Surrogate-model predictions

ML-r2SCAN+rVV10 predicts that P63/mmc Co(10-11) on P63/mmc Na3Sb(0001) (remark: this method failed a lab check: work of separation) has a separation work of 1.08 J/m^2.

ML-r2SCAN+rVV10 gives Sr₂Nb₅O₉(001)/PtAl(110) a separation work of 1.96 J/m^2.

ML-r2SCAN+rVV10 predicts that Pn-3m SiC2N4(111) on Fm-3m Na2Se(111) has a separation work of 0.94 J/m^2.

ML-r2SCAN+rVV10 predicts that Fm-3m Co2FeAl(111) on P63/mmc Ti2AlN(0001) has a separation work of 4.96 J/m^2.

ML-r2SCAN+rVV10 gives Ti₃AlN(110)/BaPd(010) a separation work of 1.7 J/m^2.

ML-r2SCAN+rVV10 predicts that Sn(110)/CuRhO₂(10-14) (remark: this method failed a lab check: work of separation) has a separation work of 2.18 J/m^2.

ML-r2SCAN+rVV10 predicts that LaZn(110)/BaZnOS(110) (remark: this method failed a lab check: work of separation) has a separation work of 2.36 J/m^2.

ML-r2SCAN+rVV10 predicts that Ni₃Sn₄(20-1)/GaAs(111)B (remark: this method failed a lab check: work of separation) has a separation work of 1.62 J/m^2.

ML-r2SCAN+rVV10 gives Gd₂BiO₂(101)/Al(100) a separation work of 1.07 J/m^2.

ML-r2SCAN+rVV10 predicts that I4/mmm Bi2O2Te(103) on Fm-3m KCl(110) has a separation work of 0.35 J/m^2.

ML-r2SCAN+rVV10 predicts that MgAg(100)/monoclinic BiVO₄(010) (remark: this method failed a lab check: work of separation) has a separation work of 1.71 J/m^2.

ML-r2SCAN+rVV10 gives Ni₃Sn₄(20-1)/Mo₃Te₄(11-20) a separation work of 0.91 J/m^2.

ML-r2SCAN+rVV10 gives La₂BiO₂(101)/Hf₃Si₂(110) a separation work of 2.55 J/m^2.

ML-r2SCAN+rVV10 gives Fm-3m RbCl(110) on Pm-3m LaAlO3(110) a separation work of 0.51 J/m^2.

ML-r2SCAN+rVV10 gives ZrTe₃(001)/NaMgAs(001) (remark: this method failed a lab check: work of separation) a separation work of 0.4 J/m^2.

ML-r2SCAN+rVV10 gives TaS₃(10-1)/LaPb₃(110) a separation work of 0.99 J/m^2.